Rough figures, taken from calculations and perturbed at random.

For the binding energy Eb (Al_Y^{•} + F_O^{•} ⇌ (Al_Y-F_O)^{••}, energy released on pairing) for a complex of a fluorine-for-oxygen substitution and an aluminum-for-yttrium substitution in cubic Y2O3, the approximate DFT (r2SCAN) value is 0.31 eV.
Within approximate DFT (r2SCAN), the free energy change per solute atom on segregation from the bulk to grain boundaries for Cl in the Cu matrix (T = 650 K) comes to -1.1 eV.
Method: approximate DFT (r2SCAN); property: activation barrier for 3D migration (upper bound); structure: Zr_i migration in orthorhombic YF3 (net charge +4) (remark: The lowest form's or the saddle's largest moves, in the smaller cell and then in HSE06, add up to over 0.8 Å, so HSE06's value is less sure); value: about 1.51 eV.
Within the approximate r2SCAN with HSE06 band edges approximation, the p-SBH for ScRe2 deposited on Si(111) (remark: this method failed its lab check) takes the value about 0.60 eV.
Within approximate hybrid DFT (HSE06), the energy of partitioning from GaAs into AlAs for Ge substituting for Al or Ga at the AlAs/GaAs(001) interface (1.56×10¹⁴/cm²) comes to about 0.0 eV.
For reference, the approximate HSE06 + spin-orbit coupling VBM of the first layer relative to the second layer for AlGaAs (Al content 62.5%)/InGaAs (In content 6.25%), strained to GaAs (001) is about -0.2 eV.
